Machine-learning estimates, not calculations

Q: What does ML-estimated HSE06 hybrid DFT give for Y on Hf's site next to interstitial O in monoclinic HfO2 (P21/c)?
A: The binding energy (positive if they attract) (Fermi level at the conduction band's bottom) is -0.07 eV.

Task: estimate the ML-HSE06 hybrid DFT result for S on N's site next to Sr on Ga's site in wurtzite GaN (P63mc).
Answer: binding energy (positive if they attract) (S_N(+1) + Sr_Ga(-1) → S_N–Sr_Ga(0)) 0.39 eV

Q: What does surrogate r2SCAN meta-GGA give for Re migration by the interstitial mechanism in SiC (P63mc) (4H, charge 0)?
A: The migration barrier is 1.97 eV.

Q: What does surrogate HSE06 hybrid DFT give for Y on Si's site next to Zn on Si's site in alpha-quartz SiO2 (P3221)?
A: The binding energy (positive if they attract) (between neutral defects) is 2.06 eV.

Q: What does ML-r2SCAN meta-GGA give for interstitial Ar (Arᵢ) diffusion in InP (charge state +2)?
A: The migration barrier is 1.34 eV.

Task: estimate the estimated HSE06 hybrid DFT result for the Na–Ti complex (Na(Al)–Ti(Al)) in alpha-Al₂O₃ (R3̄c, No. 167).
Answer: binding energy (positive if they attract) (Na_Al(-2) + Ti_Al(-1) → Na_Al–Ti_Al(-3)) -0.83 eV

Q: What does ML-predicted HSE06 hybrid DFT give for the Cd–Ge complex (Cd(Hf)–Ge(Hf)) in monoclinic HfZrO₄ (Pc, No. 7) (ordered alloy)?
A: The binding energy (positive if they attract) (Cd_Hf(0) + Ge_Hf(0) → Cd_Hf–Ge_Hf(0)) is 0.62 eV.

Task: estimate the surrogate HSE06 hybrid DFT result for the Sb–W complex (Sb(Ga)–W(Ga)) in GaP.
Answer: binding energy (positive if they attract) (Sb_Ga(0) + W_Ga(0) → Sb_Ga–W_Ga(0)) 0.31 eV

Task: estimate the ML-predicted r2SCAN meta-GGA result for interstitial Mo (Moᵢ) diffusion in tetragonal ZrO₂ (charge state 0).
Answer: migration barrier 1.81 eV

Task: estimate the ML-HSE06 hybrid DFT result for Si on Ga's site next to Te on As's site in zinc-blende GaAs (F-43m).
Answer: binding energy (positive if they attract) (Si_Ga(+1) + Te_As(+1) + 2 e⁻ → Si_Ga–Te_As(0)) -0.25 eV

Q: What does ML-estimated HSE06 hybrid DFT give for the Lu–S complex (Lu(Ge)–S(O)) in quartz-type GeO₂ (remark: shallow levels aren't counted)?
A: The transition level below conduction band (+4/+3) is 5.15 eV.

Task: estimate the ML-HSE06 hybrid DFT result for the P–O complex (P(C)–Oᵢ) in diamond (C).
Answer: binding energy (positive if they attract) (P_C(+1) + O_i(0) → P_C–O_i(+1)) -0.08 eV

Task: estimate the estimated HSE06 hybrid DFT result for the Li–Cr complex (Li(Ga)–Crᵢ) in β-Ga₂O₃ (remark: shallow levels aren't counted).
Answer: transition level above valence band (0/-1) 3.92 eV

Q: What does estimated HSE06 hybrid DFT give for the Nb–P complex (Nb(Ca)–P(Ca)) in alpha-CaF₂?
A: The binding energy (positive if they attract) (Nb_Ca(+2) + P_Ca(+1) → Nb_Ca–P_Ca(+3)) is 0.16 eV.

Q: What does ML-predicted HSE06 hybrid DFT give for the Ge–Sr complex (Ge(Mo)–Sr(Mo)) in molybdenite (MoS₂) (P6₃/mmc, No. 194) (remark: shallow levels aren't counted)?
A: The transition level above valence band (0/-1) is 0.26 eV.

Task: estimate the ML-predicted HSE06 hybrid DFT result for the Sr–vacancy complex (Sr(B)–V(N)) in hexagonal BN (remark: shallow levels aren't counted).
Answer: transition level above valence band (0/-1) 3.84 eV